| Formula | Symmetry | Case | Functional | Remark | Result |
|---|---|---|---|---|---|
| NiTi6As2 | P-62m, hexagonal | - | ML-r2SCAN | - | bulk modulus 149 GPa |
| Ba2S3 | Pbca, orthorhombic | calculated at 300 K | ML-r2SCAN+rVV10 | - | isotopically pure lattice thermal conductivity 1.13 W/(m K) |
| Zn2PtTi | P21/m, monoclinic | - | ML-r2SCAN | - | formation energy -0.55 eV per atom |
| largely disordered V3Sr/amorphous Al2O3 | - | - | ML-r2SCAN | a learned potential made the glass | unrelaxed work of separation 3.36 J/m² |